Be9CdHg2S12 [P-1], calculated at 300 K / ML-r²SCAN / isotopically pure κph: 4.6 W m⁻¹ K⁻¹
HfSiO4/Re3Be interface / ML-r²SCAN (remark: a learned potential made the glass; this method failed a lab check) / metal gate effective work function: 4.27 eV
amorphous Si33Se67 / ML-r²SCAN+D3 (remark: a learned potential made the glass) / ΔE_form: -0.39 eV atom⁻¹
CsNaBiCl5 [C2/c] / ML-r²SCAN+rVV10 / hole mass: 2.15 m_0